crystal & space group & functional & plasma frequency ωp [eV] \\
\hline
Y-Ag-Ga compound Y5AgGa4 & P4/mmm, tetragonal & ML-DFT (r2SCAN) & 3.12 \\